Estimates, from a fitted model

Columns: ML-estimated formation enthalpy [eV/atom]; ML-estimated microhardness [GPa]
terbium oxide (TbO3) | -2.45 6.6
cesium bismuth oxide (Cs3BiO3) | -1.52 1.41
intermetallic MnFe | -0.03 4.45
hexagonal intermetallic TmTl2 (P63/mmc) | -0.35 0.99
VGa2 | -0.21 4.58
AgH2N | 0.08 1.33
cobalt arsenide (Co3As) | -0.14 5.1
TaS2F13 | -2.23 1.23
rubidium tantalum oxide (RbTa3O8) | -2.99 7.6
Mg2HoTaO6 | -3.36 9.7
intermetallic In2Ni | -0.20 3.40
P2S3 | -0.25 0.53
intermetallic FeMo2 | 0.05 9.4
P0.89Cd0.11O2 | -2.22 5.7
hafnium barium sulfide (Hf2Ba3S7) | -2.14 3.05